Surrogate-model predictions

crystal & functional & remark & result \\
\hline
hexagonal Nb$_{3}$S$_{4}$(11$\bar{2}$0)/hexagonal Ru(10$\bar{1}$0) stack & estimated r2SCAN+rVV10 & - & work of interfacial separation 2.5 J/m^2 \\
bcc Ta(100)/trigonal SrMg$_{2}$Bi$_{2}$(0001) stack & estimated r2SCAN+rVV10 & this method failed a lab check: work of separation & work of interfacial separation 1.8 J/m^2 \\
rhombohedral SrSn$_{2}$As$_{2}$(0001)/tetragonal RbN$_{3}$(100) stack & estimated r2SCAN+rVV10 & this method failed a lab check: work of separation & work of interfacial separation 0.3 J/m^2 \\
monoclinic Ir$_{4}$Si$_{5}$(001)/rhombohedral B$_{6}$As(0001) stack & estimated r2SCAN+rVV10 & this method failed a lab check: work of separation & work of interfacial separation 3.4 J/m^2 \\
C2/m TaTe2(20-1) on Pm-3m LaCd(111) & estimated r2SCAN+rVV10 & - & work of interfacial separation 1.5 J/m^2 \\
P42/m PdS(110) on Fm-3m CaF2(110) & estimated r2SCAN+rVV10 & - & work of interfacial separation 0.3 J/m^2 \\
rhombohedral As(0001)/hexagonal WN(10$\bar{1}$0) stack & estimated r2SCAN+rVV10 & - & work of interfacial separation 0.5 J/m^2 \\
tetragonal NbP(101)/tetragonal AgAlS$_{2}$(101) stack & estimated r2SCAN+rVV10 & this method failed a lab check: work of separation & work of interfacial separation 1.8 J/m^2 \\
cubic CdTe(110)/rutile CoF$_{2}$(100) stack & estimated r2SCAN+rVV10 & - & work of interfacial separation 0.5 J/m^2 \\
Pm-3m ErMg(110) on P-31m Ta2N(0001) & estimated r2SCAN+rVV10 & - & work of interfacial separation 3.8 J/m^2 \\
cubic TaIr$_{3}$(100)/cubic YIr$_{2}$(111) stack & estimated r2SCAN+rVV10 & - & work of interfacial separation 4.4 J/m^2 \\
rhombohedral KLaTe$_{2}$(0001)/α-BaCu$_{2}$S$_{2}$(001) stack & estimated r2SCAN+rVV10 & - & work of interfacial separation 0.7 J/m^2 \\
orthorhombic CoB(001)/L12 HfIr$_{3}$(100) stack & estimated r2SCAN+rVV10 & - & work of interfacial separation 4.9 J/m^2 \\
rock-salt HoAs(100)/cubic SrPd$_{2}$(111) stack & estimated r2SCAN+rVV10 & - & work of interfacial separation 1.4 J/m^2 \\
cubic ScB$_{12}$(100)/hexagonal Sr(0001) stack & estimated r2SCAN+rVV10 & - & work of interfacial separation 2.4 J/m^2 \\
cubic ScF$_{3}$(110)/β-ZrMo$_{2}$O$_{8}$(001) stack & estimated r2SCAN+rVV10 & - & work of interfacial separation 0.9 J/m^2 \\
Pm-3m TmAu(110) on P-3m1 La2O3(0001) & estimated r2SCAN+rVV10 & this method failed a lab check: work of separation & work of interfacial separation 1.6 J/m^2 \\
fcc Ni(110)/hexagonal Co(0001) stack & estimated r2SCAN+rVV10 & - & work of interfacial separation 3.9 J/m^2 \\
P-3m1 Ta2C(01-11) on P4/nmm PbBrF(001) & estimated r2SCAN+rVV10 & this method failed a lab check: work of separation & work of interfacial separation 1 J/m^2 \\
TaN(10$\bar{1}$1) (P$\bar{6}$2m)/cubic Cu$_{3}$TaS$_{4}$(110) stack & estimated r2SCAN+rVV10 & this method failed a lab check: work of separation & work of interfacial separation 1.4 J/m^2 \\
sulvanite-type Cu$_{3}$VSe$_{4}$(100)/rhombohedral NaInS$_{2}$(10$\bar{1}$4) stack & estimated r2SCAN+rVV10 & - & work of interfacial separation 0.8 J/m^2 \\
tetragonal W$_{2}$B(211)/orthorhombic Sc$_{2}$Te$_{3}$(001) stack & estimated r2SCAN+rVV10 & this method failed a lab check: work of separation & work of interfacial separation 1.7 J/m^2 \\
NiAl(110) on top of MgB-terminated MgB$_{2}$(10$\bar{1}$4) (aluminium diboride structure) & estimated r2SCAN+rVV10 & this method has passed no lab check, and failed one on pairs that react & work of separation (WoS) 2.3 J/m^2 \\
tetragonal YB$_{4}$(100)/rock-salt HoAs(100) stack & estimated r2SCAN+rVV10 & - & work of interfacial separation 1.5 J/m^2 \\
P42/mnm MoO2(001) on R-3c Fe2O3(10-11) & estimated r2SCAN+rVV10 & this method failed a lab check: work of separation & work of interfacial separation 2.1 J/m^2 \\
fcc Au(111)/tetragonal Bi$_{2}$O$_{2}$Se(101) stack & estimated r2SCAN+rVV10 & this method failed a lab check: work of separation & work of interfacial separation 0.7 J/m^2 \\
L12 Ni$_{3}$Si(100)/tetragonal ZnGeP$_{2}$(100) stack & estimated r2SCAN+rVV10 & this method failed a lab check: work of separation & work of interfacial separation 2.9 J/m^2 \\
hexagonal Cr$_{2}$AlC(0001)/tetragonal MgF$_{2}$(110) stack & estimated r2SCAN+rVV10 & this method failed a lab check: work of separation & work of interfacial separation 0.7 J/m^2 \\
Pm-3m TbMg(100) on Pnnm RuP2(101) & estimated r2SCAN+rVV10 & this method failed a lab check: work of separation & work of interfacial separation 3.6 J/m^2 \\
cubic VN(100)/cubic RuSi(100) stack & estimated r2SCAN+rVV10 & this method failed a lab check: work of separation & work of interfacial separation 2.4 J/m^2 \\
B2 HoRh(111)/cubic CsCl(110) stack & estimated r2SCAN+rVV10 & this method failed a lab check: work of separation & work of interfacial separation 0.7 J/m^2 \\
Ba(110) on top of NbO(110) (niobium monoxide structure) & estimated r2SCAN+rVV10 & this method has passed no lab check, and failed one on pairs that react & work of separation (WoS) 1.8 J/m^2 \\